Machine-learning estimates, not calculations

Task: estimate the ML-predicted HSE06 result for B on C's site next to interstitial N in 3C-SiC (F-43m).
Answer: pair binding energy ((B$_{\mathrm{C}}$–N$_{\mathrm{i}}$)$^{2+}$ from B$_{\mathrm{C}}^{+}$ + N$_{\mathrm{i}}^{+}$, isolated defects minus complex) 3.18 eV

Q: What does ML-estimated HSE06 give for tungsten substituting for hafnium neighboring the potassium interstitial (W$_{\mathrm{Hf}}$–K$_{\mathrm{i}}$) in ferroelectric orthorhombic hafnium(IV) oxide (remark: shallow levels aren't counted)?
A: The double donor level (2+/+) above E$_v$ is 3.35 eV.